Estimates for ideal, clean interfaces

{"compound": "P6422 TaSi2(10-10) on Pnma TiSi(001)", "method": "ML-r2SCAN+rVV10", "interface separation energy [J/m²]": 3.3}
{"compound": "cubic SrS (100)/trigonal TiS2 (0001) interface", "method": "ML-r2SCAN+rVV10", "interface separation energy [J/m²]": 0.4}
{"compound": "hexagonal Co (10-10)/cubic MgAg (100) interface", "method": "ML-r2SCAN+rVV10", "interface separation energy [J/m²]": 2.7}
{"compound": "hexagonal BaAg5 (10-10)/hexagonal Dy (10-10) interface", "method": "ML-r2SCAN+rVV10", "interface separation energy [J/m²]": 2.2}
{"compound": "Pm-3m PdCu3(100) on I4/mcm Mo2B(211)", "method": "ML-r2SCAN+rVV10", "interface separation energy [J/m²]": 3.9}
{"compound": "tetragonal CuGaSe2 (110)/orthorhombic HfGeTe4 (010) interface", "method": "ML-r2SCAN+rVV10", "interface separation energy [J/m²]": 0.3}
{"compound": "Zn (0001) in contact with Nb-terminated aluminium diboride-structured NbB2 (0001)", "method": "ML-r2SCAN+rVV10", "remark": "this method has passed no lab check, and failed one on pairs that react", "work of interfacial separation per unit area [J/m²]": 3.4}
{"compound": "Mg (0001) in contact with V-terminated A15-structured V3Si (111)", "method": "ML-r2SCAN+rVV10", "remark": "this method has passed no lab check, and failed one on pairs that react", "work of interfacial separation per unit area [J/m²]": 2.3}
{"compound": "Pnnm FeAs2(101) on F-43m ZnTe(100)", "method": "ML-r2SCAN+rVV10", "interface separation energy [J/m²]": 1}
{"compound": "Ce (111) in contact with α-MoB-structured WB (110)", "method": "ML-r2SCAN+rVV10", "remark": "this method has passed no lab check, and failed one on pairs that react", "work of interfacial separation per unit area [J/m²]": 3.4}
{"compound": "Fm-3m SrS(100) on P213 RuSi(100)", "method": "ML-r2SCAN+rVV10", "interface separation energy [J/m²]": 1}
{"compound": "orthorhombic Zn2SnO4 (010) [spinel (110)]/orthorhombic CrSBr (001) interface", "method": "ML-r2SCAN+rVV10", "interface separation energy [J/m²]": 0.3}